Estimates from a network trained on simulations for possibly hypothetical materials (not simulated directly)

Rb₃Ca₂Cl₇ (rubidium calcium chloride) (Cm, No. 8) / ML-r²SCAN + SOC / r2SCAN gap with SOC: 5.7 eV
intermetallic Sc₂PdPt (Fm3̄m, No. 225) / ML-r2SCAN meta-GGA / absorptive part of the interband relative permittivity at 0.5 eV: 34
Ra₅SnSe₆ (radium tin selenide) (C2/m, No. 12) / ML-r²SCAN+rVV10 / estimated Eg^dir (with SOC): 2.4 eV
intermetallic V₂Co₂In (P4/mbm, No. 127) / ML-r2SCAN meta-GGA / absorptive part of the interband relative permittivity at 1 eV: 40
intermetallic Y₃Al₂Au₄ (Amm2, No. 38) / ML-r2SCAN meta-GGA / solar energy absorption of an opaque layer: 43 %
Li₂CsMnBr₆ (lithium cesium manganese bromide) (R3̄, No. 148) / ML-r²SCAN+U+rVV10 / largest local spin moment inside an integration sphere: 4.2 Bohr magnetons
Ca₄Bi₂O₉ (calcium bismuth oxide) (R32, No. 155) / ML-r2SCAN meta-GGA / highest Γ-point LO phonon wavenumber: 628 cm⁻¹
Dy₂Y₄Rh₃O₂ (dysprosium yttrium rhodium oxide) (I4/mmm, No. 139) / ML-r2SCAN meta-GGA / longitudinal acoustic velocity: 4.5 km/s
P₃Se (R3̄m, No. 166) / ML-r²SCAN+rVV10 / universal anisotropy index A^U: 9
intermetallic BaPtZn₄ (Pmma, No. 51) / ML-r2SCAN meta-GGA / ε1 at 633 nm: -9
TiSn2 (Fddd) / ML-r2SCAN meta-GGA / root mean square (RMS) electron velocity on the Fermi surface: 4.6 ×10⁵ m/s
Mg₇Mn₅V₄O₁₆ (magnesium manganese vanadium oxide) (P4̄m2, No. 115) / ML-r2SCAN meta-GGA / electronic zero-frequency reflectivity R(0): 0.13
C22H20CuAs4O6 (P-1) / ML-r²SCAN+rVV10 shifted to the HSE06 gap / optical birefringence at 589 nm: 0.24
LiCuTe (lithium copper telluride) (R3̄m, No. 166), at a temperature of 300 K / ML-r²SCAN+rVV10 / median phonon MFP for thermal transport: 17 nm
Mn₄Bi₁₀W₇SO₄₂ (P1, No. 1) / ML-r2SCAN meta-GGA / highest magnetic moment on any atom: 3.6 Bohr magnetons
HfRh₂Ge (hafnium rhodium germanide) (Fmm2, No. 42) / ML-r2SCAN meta-GGA / cohesive energy of the solid: 6.2 eV atom⁻¹